At the ML-r2SCAN level, Ca3YIrO6 (R-3c) (at 300 K) shows a heat-capacity-weighted phonon–phonon linewidth in per cent of frequency of 2.93.
At the ML-r2SCAN level, Al3Co2FeO3Pd6 (Cmm2) shows a ρ of 8.06 g/cm³.